Estimates, from a fitted model

Columns: ML-estimated room-temperature thermal conductivity [W/m·K]; ML-estimated point of fusion [K]; ML-estimated energy of formation [eV/atom]; ML-estimated shear modulus [GPa]; ML-estimated average atomic volume [Å³]
Tl$_{2}$Rb$_{3}$Br$_{5}$ is 0.47 720 -1.54 6.4 38.0
NiScP is 6.8 1900 -1.26 91 14.03
CuCr$_{0.85}$Sn$_{1.15}$S$_{4}$ is 1.3 1200 -0.63 33.3 19.09
Cu$_{3}$NbS$_{3.6}$Te$_{0.4}$ is 2.8 1400 -0.67 25.8 20.8
CdYbCsS$_{3}$ is 1.3 1500 -1.63 16.5 27.6
BiCaSrS$_{3}$F (space group P4/nmm, No. 129) is 1.0 1400 -2.01 26.8 23.0
H$_{5}$LiN$_{2}$O$_{5}$Ti$_{5}$ is 3.5 1400 -1.84 71 8.59
AgAs2 (space group P21/c) is 2.5 880 0.00 23.8 21.0
SrH$_{4}$SO$_{6}$ is 1.0 730 -1.75 15.2 10.72
CaMo0.92W0.08O4 is 3.5 1700 -2.68 37.5 13.03
Ta9Tl2S11 is 4.7 1900 -1.03 44.4 19.32
HGe$_{2}$ is 9 570 0.09 20.5 18.99
Ba$_{0.41}$Sr$_{0.59}$F$_{2}$ is 3.5 1500 -4.20 29.5 17.65
Y$_{3}$Tm$_{5}$O$_{12}$ is 6.7 2600 -3.94 70 14.52
LiScS$_{2}$O$_{8}$ is 3.2 1100 -2.26 30.7 12.37
RuBi3 is 3.4 850 0.01 22.6 26.3
SrAgBr2Cl is 0.42 820 -1.78 11.4 27.8
Sr$_{2}$SbFeS$_{5}$ is 1.1 1300 -1.32 20.3 24.4
ZnSnP$_{1.71}$As$_{0.29}$ is 3.5 1100 -0.30 38.6 22.9
In$_{0.93}$B$_{0.07}$N is 24 1600 -0.12 64 14.59
Sm$_{2}$Si$_{3}$Se$_{3}$P$_{4}$ is 2.5 1400 -0.97 28.5 22.5
AgAl$_{2}$PSe$_{2}$ is 1.2 1400 -0.75 25.5 22.6
Hg$_{3}$P$_{4}$Se$_{24}$Sn$_{5}$Sr$_{3}$ is 0.50 950 -0.59 14.4 27.1
Ca$_{2}$GeSe$_{4}$ is 1.5 1300 -1.41 18.0 27.6
PtPrP is 8 1900 -1.41 48.6 20.2
In$_{2}$SrGeSe$_{6}$ is 0.59 1100 -0.91 16.9 27.3
Bi$_{2}$Al$_{2}$Tm is 3.7 1100 -0.35 27.9 27.7
SnInTe$_{3}$ (space group P$\bar{3}$, No. 147) is 0.55 840 -0.28 12.8 33.0
Pr$_{3}$Ge$_{2}$S$_{8}$Cl is 1.0 1400 -1.61 24.3 23.5
InKO$_{2}$ is 5.9 1800 -1.87 53 14.34
RbAgS is 0.8 1000 -0.79 12.2 27.3
SrTmBr5 is 0.66 930 -2.25 9.9 32.9